# Neural-network predictions for real and hypothetical materials

TiS2/single-layer WSe2 was studied in ML-r²SCAN+rVV10 with HSE06 band edges (remark: this method failed a lab check), where its electron barrier equals 1.91 eV. Au(100)/single-layer PbI2 was studied in ML-r²SCAN+rVV10 with HSE06 band edges (remark: this method failed a lab check), where its electron barrier equals 0.24 eV. VN(100)/single-layer MoSe2 was studied in ML-r²SCAN+rVV10 with HSE06 band edges (remark: this method failed a lab check), where its electron barrier equals 0.34 eV. Within ML-r²SCAN+rVV10 with HSE06 band edges, Ga(010)/single-layer α-In2Se3 (tetrahedral In down) (remark: this method failed a lab check) is found to have an electron barrier of 0.32 eV.